Estimates, from a fitted model

# ML-estimated energy of formation [eV/atom]; ML-estimated melting temperature [K]; ML-estimated polycrystalline shear modulus [GPa]
CsNb3BiNO12, -2.14 1200 35.2
NH4Ga(SO4)2, -1.32 630 20.8
Sr3(AsS4)2 (R-3m), -1.25 1200 18.2
K2Cd3ReTe2Br8, -1.03 750 7.5
CaSb3, -0.51 960 19.9
Rb2MnO2, -1.66 1100 15.3
Fe2IrSi, -0.37 1700 86
GeMoSn (Cmcm), -0.10 1600 98